Neural-network predictions for known or invented materials (not simulated directly).

## 4H-SiC(000-1) covered by AuPb2
ML-r2SCAN with HSE06 band edges results
remark: this method failed a lab check
electron barrier: 1.55 eV

## InCu3O3F3 (R3, rhombohedral)
ML-DFT (r2SCAN) results
remark: without LO-TO splitting
top optical phonon: 643 cm-1

## ordered PaSb1.2P1.8 (P63, hexagonal)
ML-r2SCAN+rVV10 results
bulk modulus: 85 GPa

## Ge50Si11Se39 glass (at.%)
ML-r2SCAN+D3 results
remark: a learned potential made the glass
predicted gap without tail states: 1.35 eV